Properties predicted by machine learning for real and hypothetical materials.

With ML-r2SCAN+rVV10, we obtain for melt-quenched amorphous aluminum niobium titanium oxide (Al$_{0.38}$Nb$_{0.31}$Ti$_{0.31}$O$_{1.965}$) (remark: a learned potential made the glass) a density of 3.97 g/cm³.
Calculations on amorphous SiO2/HfO2 with an oxide layer of 75% Ce and 25% Tc with ML-DFT (r2SCAN) (remark: a learned potential made the glass; this method failed a lab check; the HfO2 is largely crystalline) yield a threshold shift of -0.452 V.